Estimated by a model fitted to DFT

| formula | functional | remark | work of separation [J m-2] |
|---|---|---|---|
| film of Sb (0001) on Ag (110) | ML-predicted r2SCAN+rVV10 | - | 1.01 |
| film of Hf (10-10) on TiRe (110) | ML-predicted r2SCAN+rVV10 | - | 4.56 |
| SnO2 (110)/Ca (111) interface | ML-predicted r2SCAN+rVV10 | this method failed a lab check: a work of adhesion's change between two substrates | 3.24 |
| film of MgSe2 (110) on ZrCoBi (110) | ML-predicted r2SCAN+rVV10 | - | 2.26 |